Note: every value here is a machine-learned estimate of the named method's result; none was calculated or measured. Some random noise has been added.

The entry for one Al atom adsorbed on the sheet and one Na atom adsorbed on the sheet on neighbouring sites in WS2 monolayer records the estimated DFT-HSE06 pair stabilization energy (energy saved by combining two neutral defects into a neutral complex) as 1.3 eV.
For the iron–indium complex (Fe_Ge–In_Ge) in α-germanium, the E_bind (neutral pair from neutral constituents, positive if bound) expected from estimated DFT-HSE06 is 0.2 eV.
For the W(110)-on-TaN-terminated Ta2N(10-11) interface carrying F impurities at 7.8e14 cm⁻² (remark: not checked against measurements), we find the estimated DFT-r2SCAN relaxed separation work (lower of the values for leaving the impurity on the film or on the substrate) to be about 0.8 J/m².
For the binding energy (positive if they attract) (between neutral defects) for the Pt$_\text{i}$–Pt$_\text{Ti}$ pair in rutile TiO$_2$ (No. 136), the estimated DFT-HSE06 value is about 2.1 eV.
Result for an overlayer of Cr(110) on VSi-terminated V3Si(001) with 6.1 atoms/nm² of P at the buried interface (remark: this method has passed no lab check, and failed one on pairs that react), estimated r2SCAN+rVV10 level, film-substrate work of separation (including relaxation, with the impurity remaining on the surface where it is more stable): about 3.5 J/m².
For reference, the estimated DFT-r2SCAN relaxed adhesion energy (work per area to split the interface, minimized over which surface keeps the impurity) for an overlayer of Al(001) on Al-terminated AlB2(0001) with Mn at an areal density of 9.7 nm^-2 at the buried interface (remark: not checked against measurements) is 3.3 J/m².
Within estimated DFT-HSE06, the binding energy of the complex (> 0 is attractive) for neutral pair from neutral constituents for a complex of Si-site Au and an interstitial C atom (Au_Si–C_i) in zinc-blende SiGe (an ordered alloy) comes to 0.7 eV.
System: Si2N2O(110) covered first with an amount of Cl equivalent to 0.18 ML and then with TiN(001) (remark: not checked against measurements); functional: estimated DFT-r2SCAN; relaxed film-substrate work of separation: about 0.10 J/m².
Turning to an interstitial Li atom at the Zn (hcp)/Si(111) interface (remark: an idealized interface), the estimated DFT-r2SCAN segregation energy (dopant energy at the best interface site minus that inside the semiconductor) amounts to -0.36 eV.
The table lists the estimated DFT-HSE06 association energy (energy released on pairing, with all species neutral) for the nearest-neighbour pair of an extra Ni atom on the monolayer and the Bi_S substitutional defect in WS2 monolayer as 1.39 eV.
Estimated DFT-HSE06 puts the E<sub>b</sub> for neutral defects (positive if bound) for a zinc vacancy neighboring carbon incorporated on the oxygen sublattice in wurtzite ZnO (P6<sub>3</sub>mc) at about 0.7 eV.
With exchange and correlation described by estimated DFT-r2SCAN, the segregation energy (negative when the best interface site is more stable than a site inside the semiconductor) for S at a site normally held by Si at the Rh2Sn/Si(111) interface (remark: an idealized interface) is about -1.9 eV.
This section concerns Ir(111) on Al-terminated Ti3AlC2(0001) with 7.0 atoms/nm² of O trapped beneath the film (remark: not checked against measurements), whose relaxed separation work (lower of the values for leaving the impurity on the film or on the substrate) in estimated DFT-r2SCAN is 3.72 J/m².
The estimated DFT-HSE06 functional places the complex binding energy (energy cost of separating the pair) for neutral defects for S on O's site next to Y on Sn's site in rutile SnO2 (P42/mnm) at -0.5 eV.
[estimated r2SCAN+rVV10] The interfacial work of separation for the Ru(0001)/O-terminated PdCoO2(0001) interface after the addition of an amount of S equivalent to 0.14 ML (remark: this method has passed no lab check, and failed one on pairs that react) is 2.64 J/m².
The predicted incremental binding energy (separate cluster and interstitial minus the combined complex, all neutral) for Si containing Sc at an interstitial site attached to a cluster of one N substituted next to a vacancy, using estimated DFT-HSE06, is 3.9 eV.
